Learned estimates of DFT results for possibly hypothetical materials (not first-principles results):

When Mg₈Ta₂Cu₉Ir₃Ru₃ (R3) is calculated with ML-r²SCAN, the predicted energy gap is 0.00 eV. We ran ML-r2SCAN0 on HfLa₂O₅ (R3̄) (remark: without LO-TO splitting) and found that its highest Γ-point phonon frequency is 699 1/cm. We ran ML-r2SCAN+rVV10 on a film of MgCl₂(0001) on Cu₁₅Si₄(110) (remark: this method failed a lab check) and found that its work of separation W_sep is 0.31 J m-2. When Mg₂Zn₄SiSn₅As₁₂ (P1) is calculated with ML-r2SCAN and r2SCAN+rVV10, the high-frequency dielectric constant is 11.6. We ran ML-r2SCAN+rVV10 on amorphous HfLuOxNy (Hf:Lu = 73:27, O:N = 72:28) (remark: a learned potential made the glass) and found that its Young's modulus is 148 GPa. We ran ML-r2SCAN+rVV10 on amorphous La₀.₈Ta₀.₂O₁.₇ (remark: a learned potential made the glass) and found that its ρ is 6.73 g/cm3. When Pb₂OClF(010) contacted by Cu(111) is calculated with ML-r2SCAN+rVV10 with HSE06 band edges (remark: this method failed a lab check), the φBn is 0.67 eV. We ran ML-r2SCAN+rVV10 with HSE06 band edges on LiF(100) contacted by TiTc(110) (remark: this method failed a lab check) and found that its φBn is 5.18 eV. When the WGeSi (100) surface (C2/m) is calculated with ML-r²SCAN, the ΔE_C* (r2SCAN) is 2.56 eV. We ran an ML model of a learned potential on amorphous Ga₀.₃₂Sb₀.₂₂P₀.₁₁Te₀.₃₅ and found that its ρ is 5.35 g/cm3. When a crystalline MoN gate electrode on a-SiO₂ is calculated with ML-r²SCAN (remark: a learned potential made the glass), the unrelaxed Wad is 1.12 J m-2. We ran an ML model of the study of adsorption in HSE06+D4 (starting from r2SCAN's structures) on the WCoP (112̄1) surface (P6̄2m) and found that its E_ads of CH₃ (HSE06+D4) is -0.28 eV. We ran ML-r²SCAN on MgAl₂(TeO₄)₂ (P2₁/c) and found that its isotope-pure κph at T = 300 K, averaged over directions (BTE, r2SCAN) is 4.3 W m-1 K-1. When amorphous Ca₀.₄Nb₀.₃₉Ti₀.₂₁O₁.₇₉₅ is calculated with ML-r2SCAN+rVV10 (remark: a learned potential made the glass), the Young's modulus is 80 GPa. When amorphous Sb39S32Bi29 is calculated with ML-r2SCAN+rVV10 (remark: a learned potential made the glass), the ρ is 5.83 g/cm3. We ran ML-RPBE on the HgZnO₃ (211) surface (Pm3̄m) and found that its CO adsorption energy using the revised PBE functional of Hammer, Hansen and Nørskov is -0.59 eV. When ZnInAsTe (Pmm2) is calculated with ML-HSE, the high-frequency dielectric constant is 9.3. We ran ML-r²SCAN on amorphous Al₀.₄₁La₀.₃₁Si₀.₂₈O₁.₆₄ (remark: a learned potential made the glass) and found that its formation energy per atom (ΔEf) is -3.29 eV per atom. We ran ML-r2SCAN+rVV10 on amorphous B₀.₂₇P₀.₂₅Sr₀.₂₄Si₀.₂₄O₁.₇₅ (remark: a learned potential made the glass) and found that its formation energy per atom (E_form) is -2.83 eV per atom. We ran ML-GGA-PBEsol on the VPdAu₆ (102) surface (P4/mmm) and found that its surface energy σ is 1.28 J m-2. We ran ML-r2SCANh on VTaO₅ (Cc) (remark: without LO-TO splitting) and found that its highest Γ-point phonon frequency is 1054 1/cm. We ran ML-r2SCAN+rVV10 on the Pt(111)/Y-terminated YB₂(112̄1) (aluminium diboride structure) interface (remark: this method failed a lab check) and found that its work of separation W_sep is 4.00 J m-2. When the AlP/GaAs₁₋ₓPₓ (x = 0.8125) heterojunction on InP(001) is calculated with ML-HSE06 + SOC (remark: this method failed a lab check), the VBO (first layer − the second layer) is -0.61 eV. When ScReC₂ (P6₃/mmc) is calculated with ML-GGA-PBEsol, the electron-phonon resistivity at 300 K is 45.9 uOhm cm. We ran ML-r²SCAN on Na₃F₂ (I4/mmm) and found that its free-carrier plasma frequency is 3.90 eV. When the SnVTe₂ (101̄1) surface (P3̄m1) is calculated with ML-r2SCAN+rVV10, the surface energy σ is 0.49 J m-2. When ZnHg2S3 (Fdd2) is calculated with ML-r²SCAN, the effective mass of electrons is 0.086 m_e. We ran ML-HSE on SrCa₂Zn₃Ge₆S₁₈ (P6̄c2) and found that its predicted energy gap is 3.09 eV. We ran ML-r²SCAN on Ta₂Co₅Ir (Amm2) and found that its E_f is -0.21 eV per atom. We ran ML-r²SCAN on the AgLi₃WO₅ (001) surface (P1̄) and found that its surface energy σ is 0.58 J m-2. When the Zn(0001)/BeAl₂O₄(100) (olivine structure) interface is calculated with ML-r2SCAN+rVV10 with HSE06 band edges, the φBn is 4.48 eV. We ran ML-r2SCAN+rVV10 on the W(110)/WO₃(1̄01) (monoclinic tungsten trioxide structure) interface (remark: this method failed a lab check) and found that its work of separation W_sep is 1.60 J m-2.